Estimates, from a fitted model

For each compound: ML-estimated band gap energy [electronvolts]; ML-estimated isotropic shear modulus [gigapascals]; ML-estimated thermal conductivity [W/(m K)]
Cs0.11Rb0.89Er2AsS7: 2.45 17.7 0.90
Tl2HfI6: 2.42 7.5 0.408
Li$_{3}$BaIn$_{4.96}$B$_{0.04}$O$_{10}$: 3.46 52 2.35
ordered SrTe$_{0.8}$Se$_{0.2}$: 3.47 23.7 3.62
Ba$_{3}$InTe$_{4}$Cl: 2.08 15.8 0.55
K2Mo2O5: 1.02 55 7.4
Tl$_{0.1}$Ge$_{1.9}$Bi$_{2}$S$_{5}$: 1.30 19.4 0.73
ZrSiTe$_{4}$: 0.76 17.9 1.18
LiZn$_{3}$Si$_{2}$O$_{6}$ (space group C2/c): 4.76 41.6 2.70
B$_{6}$H$_{6}$S: 5.25 6.6 4.27
LiO$_{6}$TaTe: 3.76 80 5.7
Te2CuB: 2.10 41.1 9.7
Sr$_{1.4}$Cd$_{0.6}$TlCu$_{3}$S$_{5}$: 1.34 24.6 0.65
Ba$_{3}$Ho$_{2}$(AsS$_{4}$)$_{4}$: 2.48 16.2 0.93
ErAl$_{3}$S$_{6}$: 3.05 29.9 1.53
Sr2MgAg1.86Se0.5S1.5O2: 2.26 41.2 1.46